Surrogate-model predictions

ordered Hf₀.₅Zr₀.₅O₂ (Pc), Be_Hf-Zn_Hf associate, ordered alloy by ML-predicted DFT-HSE06 (remark: shallow levels aren't counted) → trap level Et − Ev (+/0) 0.69 eV
monoclinic ZrO2 (P21/c), Al on Zr's site next to interstitial Mn by ML-predicted DFT-HSE06 (remark: shallow levels aren't counted) → trap level Et − Ev (2+/+) 2.26 eV
InGaZnO4 (P2/m), Li on Ga's site next to Mg on Zn's site, an ordered alloy by surrogate DFT-HSE06 (remark: shallow levels aren't counted) → trap level Et − Ev (+/0) 0.27 eV
α-quartz silicon(IV) oxide (P3₂21), Fᵢ-Feᵢ associate by ML-DFT-HSE06 (remark: shallow levels aren't counted) → trap level Et − Ev (+/0) 2.81 eV
3C-gallium monophosphide, As_P-Cd_Ga associate by ML-estimated DFT-HSE06 (remark: shallow levels aren't counted) → trap level Et − Ev (0/-) 0.15 eV
monoclinic HfO2 (P21/c), Al on Hf's site next to interstitial N by ML-predicted DFT-HSE06 (remark: shallow levels aren't counted) → trap level Et − Ev (0/2-) 3.07 eV
diamond-cubic Ge (Fd-3m), Cl on Ge's site next to a vacancy of Ge by ML-DFT-HSE06 (remark: shallow levels aren't counted) → trap level Et − Ev (+/0) 0.13 eV
disilicon dinitride oxide (Si₂N₂O) (Cmc2₁), Fe_Si-Coᵢ associate by estimated DFT-HSE06 (remark: shallow levels aren't counted) → trap level Et − Ev (-/3-) 6.34 eV
cubic diamond (carbon), Mg_C-Naᵢ associate by estimated DFT-HSE06 (remark: shallow levels aren't counted) → trap level Et − Ev (0/-) 2.24 eV
α-aluminium oxide, Ca_Al-Sr_Al associate by surrogate DFT-HSE06 (remark: shallow levels aren't counted) → trap level Et − Ev (-/2-) 1.93 eV
bixbyite indium sesquioxide (Ia3̄), S_O-Te_O associate by surrogate DFT-HSE06 (remark: shallow levels aren't counted) → trap level Et − Ev (2+/0) 1.75 eV
tungstenite (tungsten(IV) sulfide) (P6₃/mmc), As_W-N_S associate by surrogate DFT-HSE06 (remark: shallow levels aren't counted) → trap level Et − Ev (-/2-) 0.86 eV
rutile SnO2 (P42/mnm), Al on Sn's site next to Cu on Sn's site by ML-estimated DFT-HSE06 (remark: shallow levels aren't counted) → trap level Et − Ev (0/-) 1.11 eV
h-BN (P63/mmc), Se on N's site next to Ta on B's site by estimated DFT-HSE06 (remark: shallow levels aren't counted) → trap level Et − Ev (0/-) 3.87 eV
ceria (cerium(IV) oxide) (Fm3̄m), Hf_Ce-v_Ce associate by surrogate DFT-HSE06 (remark: shallow levels aren't counted) → trap level Et − Ev (+/0) 0.95 eV
beta-gallia (C2/m), F_O-Se_O associate by ML-predicted DFT-HSE06 (remark: shallow levels aren't counted) → trap level Et − Ev (5+/3+) 0.44 eV
2H-MoS2 (P63/mmc), Zr on Mo's site next to a vacancy of S by ML-predicted DFT-HSE06 (remark: shallow levels aren't counted) → trap level Et − Ev (0/-) 0.07 eV
zinc-blende GaAs (F-43m), W on Ga's site next to interstitial O by estimated DFT-HSE06 (remark: shallow levels aren't counted) → trap level Et − Ev (2+/+) 0.33 eV
wurtzite aluminium nitride, Ge_Al-Clᵢ associate by estimated DFT-HSE06 (remark: shallow levels aren't counted) → trap level Et − Ev (0/2-) 4.92 eV
wurtzite gallium mononitride, Cu_Ga-Zn_Ga associate by ML-DFT-HSE06 (remark: shallow levels aren't counted) → trap level Et − Ev (2-/3-) 2.4 eV
tetragonal strontium titanium oxide, Cu_Ti-Mg_Ti associate by ML-estimated DFT-HSE06 (remark: shallow levels aren't counted) → trap level Et − Ev (+/0) 0.39 eV
4H-carborundum (P6₃mc), Au_Si-Pt_C associate by ML-estimated DFT-HSE06 (remark: shallow levels aren't counted) → trap level Et − Ev (0/-) 1.63 eV
cubic yttrium(III) oxide, Clᵢ-Liᵢ associate by ML-estimated DFT-HSE06 (remark: shallow levels aren't counted) → trap level Et − Ev (+/0) 2.3 eV
rutile (titanium(IV) oxide), F_O-Kᵢ associate by estimated DFT-HSE06 (remark: shallow levels aren't counted) → trap level Et − Ev (2+/+) 3.13 eV